Compound; Functional; Result
interface of GaAs1−xSbx (x = 0.375) with InxGa1−xAs (x = 0.375) on a (110) In0.5Ga0.5As substrate; ML-HSE06+SOC; estimated band gap Eg of In0.375Ga0.625As 0.611 eV
Cd0.0625Mg0.9375S/Al0.4375Ga0.5625As on GaSb(001); ML-HSE06+SOC; estimated band gap Eg of Al0.4375Ga0.5625As 0.74 eV
interface of In0.3125Al0.5Ga0.1875As0.0625P0.9375 with MgS1−xSex (x = 0.1875) on a (001) Ge substrate; ML-HSE06+SOC; estimated band gap Eg of MgS0.8125Se0.1875 4.10 eV
interface of Si0.46875Ge0.5Sn0.03125 with In0.4375Al0.5625As0.9375Sb0.0625 on a (001) InP substrate; ML-HSE06+SOC; estimated band gap Eg of In0.4375Al0.5625As0.9375Sb0.0625 1.38 eV
interface of AlxGa1−xSb (x = 0.875) with Cd0.875Mg0.125S0.1875Te0.8125 on a (001) InP substrate; ML-HSE06+SOC; estimated band gap Eg of Cd0.875Mg0.125S0.1875Te0.8125 1.12 eV
interface of Si0.375Ge0.5625Sn0.0625 with GaP1−xSbx (x = 0.75) on a (001) GaAs substrate; ML-HSE06+SOC; estimated band gap Eg of GaP0.25Sb0.75 0.74 eV
interface of HgxCd1−xTe (x = 0.25) with MgSe1−xTex (x = 0.75) on a (001) CdTe substrate; ML-HSE06+SOC; estimated band gap Eg of MgSe0.25Te0.75 2.69 eV
interface of Hg0.5Zn0.5S0.3125Te0.6875 with InxGa1−xP (x = 0.1875) on a (001) GaSb substrate; ML-HSE06+SOC; estimated band gap Eg of In0.1875Ga0.8125P 0.505 eV
interface of GaAs1−xSbx (x = 0.125) with AlAs1−xSbx (x = 0.9375) on a (001) GaAs substrate; ML-HSE06+SOC; estimated band gap Eg of AlAs0.0625Sb0.9375 0.75 eV
interface of Si1−xSnx (x = 0.125) with GaAs on a (110) Si0.75Ge0.25 substrate; ML-HSE06+SOC; estimated band gap Eg of GaAs 1.07 eV
interface of InxGa1−xP (x = 0.8125) with Zn0.1875Mg0.8125Se0.5Te0.5 on a (110) InAs substrate; ML-HSE06+SOC; estimated band gap Eg of Zn0.1875Mg0.8125Se0.5Te0.5 2.65 eV
interface of InAs1−xSbx (x = 0.125) with GaAs1−xSbx (x = 0.5) on a (001) InP substrate; ML-HSE06+SOC; estimated band gap Eg of GaAs0.5Sb0.5 0.73 eV
interface of In0.5625Ga0.4375As0.1875P0.8125 with Zn0.9375Mg0.0625S0.3125Se0.6875 on a (001) GaAs substrate; ML-HSE06+SOC; estimated band gap Eg of Zn0.9375Mg0.0625S0.3125Se0.6875 2.51 eV
In0.5Ga0.5As/AlAs0.875Sb0.125 on In0.5625Ga0.4375As(001); ML-HSE06+SOC; estimated band gap Eg of AlAs0.875Sb0.125 1.51 eV
interface of InxGa1−xP (x = 0.5) with AlAs1−xSbx (x = 0.625) on a (001) In0.875Al0.125As substrate; ML-HSE06+SOC; estimated band gap Eg of AlAs0.375Sb0.625 1.42 eV
interface of InxGa1−xP (x = 0.5) with Al0.1875Ga0.8125As0.75Sb0.25 on a (001) AlAs0.4375P0.5625 substrate; ML-HSE06+SOC; estimated band gap Eg of Al0.1875Ga0.8125As0.75Sb0.25 1.18 eV